{"formula": "Si1−xGex (x = 0.90625)/GaAs grown on Ge(110)", "xc": "ML-HSE06 + spin-orbit coupling", "remark": "this method failed a lab check", "hole barrier from the first layer into the second [eV]": 0.54}
{"formula": "ErSc3(BO3)4", "sg": "R32, no. 155", "case": "(10-14)-oriented surface", "xc": "ML-r2SCAN meta-GGA", "surface energy [J/m²]": 1.10}